Estimates from a network trained on simulations for materials that may not exist (not first-principles results)

When barium titanate (010) [Amm2] with a silicon nitride (10-10) [P6_3/m] overlayer is calculated with ML-r2SCAN+rVV10 with HSE06 band edges, the barrier height for holes going from Si3N4 to BaTiO3 is 1.8 eV.

We ran ML-r2SCAN+rVV10 with HSE06 band edges on dicalcium germanide (001) [Pnma] with a praseodymium oxytelluride (103) [I4/mmm] overlayer (remark: 4f levels left out) and found that its barrier height for holes going from Pr2O2Te to Ca2Ge is -1.7 eV.

We ran ML-r2SCAN+rVV10 with HSE06 band edges on NaRhO2(10-14) [R-3m] with a hafnium silicate (100) [I4_1/amd] overlayer and found that its barrier height for holes going from HfSiO4 to NaRhO2 is -2.7 eV.

We ran ML-r2SCAN+rVV10 with HSE06 band edges on strontium peroxide (001) [I4/mmm] with a Ca4Sb2O(001) [I4/mmm] overlayer and found that its barrier height for holes going from Ca4Sb2O to SrO2 is 2.9 eV.

When gallium(II) sulfide (0001) [P6_3/mmc] with a lead titanate (210) [P4mm] overlayer is calculated with ML-r2SCAN+rVV10 with HSE06 band edges, the barrier height for holes going from PbTiO3 to GaS is 0.5 eV.

We ran ML-r2SCAN+rVV10 with HSE06 band edges on Sr2In2O5(100) [Ima2] with a calcium sulfide (100) [Fm-3m] overlayer and found that its barrier height for holes going from CaS to Sr2In2O5 is -0.6 eV.

When lithium chloride (100) [Fm-3m] with a strontium sulfide (100) [Fm-3m] overlayer is calculated with ML-r2SCAN+rVV10 with HSE06 band edges, the barrier height for holes going from SrS to LiCl is 2.3 eV.

We ran ML-r2SCAN+rVV10 with HSE06 band edges on Pnma LaAsTe(001) on Fm-3m K2O(110) and found that its barrier height for holes going from LaAsTe to K2O is 1.7 eV.

We ran ML-r2SCAN+rVV10 with HSE06 band edges on Fd-3m ZnAl2O4(100) on Cmcm Ta3N5(001) and found that its barrier height for holes going from ZnAl2O4 to Ta3N5 is -2.1 eV.

When R-3c AlF3(10-11) on Pnnm OsSb2(010), fit 2 is calculated with ML-r2SCAN+rVV10 with HSE06 band edges, the barrier height for holes going from AlF3 to OsSb2 is -6.4 eV.

We ran ML-r2SCAN+rVV10 with HSE06 band edges on GeAsSe(001) [Pnna] with a SrIn2P2(0001) [P6_3/mmc] overlayer and found that its barrier height for holes going from SrIn2P2 to GeAsSe is 1.3 eV.

When Fm-3m KF(100) on F-43m GaSb(110) is calculated with ML-r2SCAN+rVV10 with HSE06 band edges, the barrier height for holes going from KF to GaSb is -4.6 eV.

We ran ML-r2SCAN+rVV10 with HSE06 band edges on Pnma CaH2(001) on R-3m Th3N4(0001) and found that its barrier height for holes going from CaH2 to Th3N4 is -1.2 eV.

When barium stannate (110) [Pm-3m] with a copper zinc germanium selenide (001) [I-42m] overlayer, lattice match 3 is calculated with ML-r2SCAN+rVV10 with HSE06 band edges, the barrier height for holes going from Cu2ZnGeSe4 to BaSnO3 is 2.5 eV.

We ran ML-r2SCAN+rVV10 with HSE06 band edges on barium stannate (110) [Pm-3m] with a beryllium oxide (11-20) [P6_3mc] overlayer, lattice match 3 and found that its barrier height for holes going from BeO to BaSnO3 is -0.1 eV.

We ran ML-r2SCAN+rVV10 with HSE06 band edges on copper indium sulfide (110) [I-42d] with a mercuric iodide (001) [P4_2/nmc] overlayer and found that its barrier height for holes going from HgI2 to CuInS2 is -0.8 eV.

When scandium(III) telluride (001) [Fddd] with a KPrO2(10-14) [R-3m] overlayer is calculated with ML-r2SCAN+rVV10 with HSE06 band edges (remark: 4f levels left out), the barrier height for holes going from KPrO2 to Sc2Te3 is -2.5 eV.

When P-42m AgIn5Se8(001) on P63/mmc InSe(0001) is calculated with ML-r2SCAN+rVV10 with HSE06 band edges, the barrier height for holes going from AgIn5Se8 to InSe is -0.1 eV.

We ran ML-r2SCAN+rVV10 with HSE06 band edges on scandium niobate (110) [P2/c] with a copper gallium sulfide (110) [I-42d] overlayer, lattice match 2 and found that its barrier height for holes going from CuGaS2 to ScNbO4 is 3.0 eV.

When thorium dioxide (111) [Fm-3m] with a gallium germanium telluride (0001) [R-3m] overlayer is calculated with ML-r2SCAN+rVV10 with HSE06 band edges, the barrier height for holes going from GaGeTe to ThO2 is 2.1 eV.

We ran ML-r2SCAN+rVV10 with HSE06 band edges on Pnma CaSnO3(010) on R-3m Bi2Se3(0001) and found that its barrier height for holes going from CaSnO3 to Bi2Se3 is -1.2 eV.

When CaMg2Sb2(0001) [P-3m1] with a magnesium bismuthate (100) [P4_2/mnm] overlayer is calculated with ML-r2SCAN+rVV10 with HSE06 band edges, the barrier height for holes going from Bi2MgO6 to CaMg2Sb2 is -2.0 eV.

We ran ML-r2SCAN+rVV10 with HSE06 band edges on R-3m Tl2O(0001) on Fm-3m CaF2(111) and found that its barrier height for holes going from Tl2O to CaF2 is 4.7 eV.

We ran ML-r2SCAN+rVV10 with HSE06 band edges on CZTS(001) [I-4] with a lithium fluoride (100) [Fm-3m] overlayer, lattice match 2 and found that its barrier height for holes going from LiF to Cu2ZnSnS4 is -4.9 eV.

We ran ML-r2SCAN+rVV10 with HSE06 band edges on titanium nickel tin (100) [F-43m] with an AlGaAs2(001) [P-4m2] [zincblende (100)] overlayer and found that its barrier height for holes going from AlGaAs2 to TiNiSn is -0.1 eV.

We ran ML-r2SCAN+rVV10 with HSE06 band edges on gallium phosphide (110) [F-43m] with a boron arsenate (100) [I-4] overlayer and found that its barrier height for holes going from BAsO4 to GaP is -5.1 eV.

We ran ML-r2SCAN+rVV10 with HSE06 band edges on P-4m2 InGaSb2(100) [zincblende (110)] on P-42m AgIn5Se8(001), fit 2 and found that its barrier height for holes going from InGaSb2 to AgIn5Se8 is 1.1 eV.

When SrCaSn(100) [Pnma] with an aluminum arsenide (110) [F-43m] overlayer is calculated with ML-r2SCAN+rVV10 with HSE06 band edges, the barrier height for holes going from AlAs to SrCaSn is -1.3 eV.

When magnesium titanate (0001) [R-3] with a potassium telluride (111) [Fm-3m] overlayer is calculated with ML-r2SCAN+rVV10 with HSE06 band edges, the barrier height for holes going from K2Te to MgTiO3 is 2.5 eV.

When indium oxide (100) [Ia-3] with a rubidium selenide (111) [Fm-3m] overlayer is calculated with ML-r2SCAN+rVV10 with HSE06 band edges, the barrier height for holes going from Rb2Se to In2O3 is 1.7 eV.

When F-43m CuBr(100) on Fm-3m SnF3(100) is calculated with ML-r2SCAN+rVV10 with HSE06 band edges, the barrier height for holes going from CuBr to SnF3 is 2.4 eV.

We ran ML-r2SCAN+rVV10 with HSE06 band edges on SiC2N4(110) [Pn-3m] with a strontium sulfide (100) [Fm-3m] overlayer, lattice match 2 and found that its barrier height for holes going from SrS to SiC2N4 is 1.5 eV.